One useful number: KEu(FeP)4 [I4/mmm] has an ML-estimated lattice constant c of 12.93 angstroms.